Surrogate-model predictions

[surrogate r²SCAN+rVV10] Fe(110) coating on ZnTiO3(0001) (remark: this method failed a lab check: a work of adhesion's change between two substrates): ideal work of separation = 1.38 J/m2
[surrogate r²SCAN+rVV10] tetragonal Nb4O5(100)/hexagonal Nb2AlC(0001) interface: ideal work of separation = 3.82 J/m2
[surrogate r²SCAN+rVV10] cubic TiW(110) [bcc (110)]/tetragonal HgI2(001) interface (remark: this method failed a lab check: work of separation): ideal work of separation = 1.88 J/m2
[surrogate r²SCAN+rVV10] RuAl(110) coating on Nb2C(01−11) (remark: this method has passed no lab check, and failed one on pairs that react): ideal work of separation = 4.18 J/m2
[surrogate r²SCAN+rVV10] stannite-type Cu2CdSnTe4(103)/tetragonal RbN3(100) interface: ideal work of separation = 0.25 J/m2
[surrogate r²SCAN+rVV10] cubic SrTl(100)/3C-Ag(100) interface: ideal work of separation = 1.88 J/m2
[surrogate r²SCAN+rVV10] tetragonal Ba2Nb5O9(001)/hexagonal Pt2B(10-10) interface: ideal work of separation = 1.89 J/m2
[surrogate r²SCAN+rVV10] C49 HfGe2(001)/monoclinic ZrS3(001) interface (remark: this method failed a lab check: work of separation): ideal work of separation = 0.72 J/m2
[surrogate r²SCAN+rVV10] I4/mmm Pt2Si(112) on Pnma PdSi(011): ideal work of separation = 2.73 J/m2
[surrogate r²SCAN+rVV10] Li(110) coating on LiGaO2(100) (remark: this method failed a lab check: a work of adhesion's change between two substrates): ideal work of separation = 2.15 J/m2
[surrogate r²SCAN+rVV10] cubic HfRu(100)/tetragonal YB4(001) interface: ideal work of separation = 5.87 J/m2
[surrogate r²SCAN+rVV10] cubic Yb(111)/tetragonal Ti5Se4(100) interface: ideal work of separation = 1.34 J/m2
[surrogate r²SCAN+rVV10] Fm-3m HoN(100) on P2/c ZnWO4(111): ideal work of separation = 1.14 J/m2
[surrogate r²SCAN+rVV10] cubic BaS(100)/cubic perovskite RbCaF3(100) interface: ideal work of separation = 0.98 J/m2
[surrogate r²SCAN+rVV10] P63/mmc Sr(0001) on C2/m TaSb2(001): ideal work of separation = 2.14 J/m2
[surrogate r²SCAN+rVV10] tetragonal Hf3Si2(110)/hexagonal Hf(0001) interface: ideal work of separation = 4.03 J/m2
[surrogate r²SCAN+rVV10] trigonal Ti3O(0001)/rhombohedral Bi2Te3(0001) interface (remark: this method failed a lab check: work of separation): ideal work of separation = 2.25 J/m2
[surrogate r²SCAN+rVV10] P-6m2 NbN(10-12) on P-1 In4Sn3O12(001) (remark: this method failed a lab check: work of separation): ideal work of separation = 3.48 J/m2
[surrogate r²SCAN+rVV10] rhombohedral SbI3(01-12)/rhombohedral RbTbSe2(0001) interface: ideal work of separation = 0.31 J/m2
[surrogate r²SCAN+rVV10] Nb(110) coating on CoSi(001) (remark: this method has passed no lab check, and failed one on pairs that react): ideal work of separation = 4.34 J/m2
[surrogate r²SCAN+rVV10] CuAu(101) coating on CeO2(111) (remark: this method failed a lab check: a work of adhesion's change between two substrates): ideal work of separation = 1.03 J/m2
[surrogate r²SCAN+rVV10] P213 PtAl(100) on P42/mnm IrO2(110): ideal work of separation = 2.4 J/m2
[surrogate r²SCAN+rVV10] Fm-3m NaBr(110) on F-43m AlSb(110): ideal work of separation = 0.65 J/m2
[surrogate r²SCAN+rVV10] fcc Cu(100)/cubic ScN(100) interface (remark: this method failed a lab check: work of separation): ideal work of separation = 1.59 J/m2
[surrogate r²SCAN+rVV10] Im-3m Nb(110) on P21/c MoO2(10-1): ideal work of separation = 3.55 J/m2
[surrogate r²SCAN+rVV10] body-centered cubic Li(111)/monoclinic LuTaO4(010) interface (remark: this method failed a lab check: work of separation): ideal work of separation = 0.97 J/m2
[surrogate r²SCAN+rVV10] orthorhombic NiSi(001)/MgCu2-type YNi2(100) interface: ideal work of separation = 3.7 J/m2
[surrogate r²SCAN+rVV10] hexagonal MoP(10-10)/hexagonal Ti(0001) interface: ideal work of separation = 4.82 J/m2
[surrogate r²SCAN+rVV10] P63/mmc BaNiO3(11-20) on R-3m TlBiTe2(10-14): ideal work of separation = 0.8 J/m2
[surrogate r²SCAN+rVV10] Fm-3m Ir(110) on I4mm BaSrTi2O6(100) [perovskite (110)] (remark: this method failed a lab check: work of separation): ideal work of separation = 1.88 J/m2
[surrogate r²SCAN+rVV10] orthorhombic ZrGeTe4(010)/rhombohedral Ge4As2Te7(0001) interface: ideal work of separation = 0.21 J/m2
[surrogate r²SCAN+rVV10] β-Co(110)/body-centered cubic Li(111) interface: ideal work of separation = 2.48 J/m2